Task: estimate the ML-r²SCAN+rVV10 result for Ni2TaNbO6 (space group No. 2).
Answer: heat of formation -2.22 eV per atom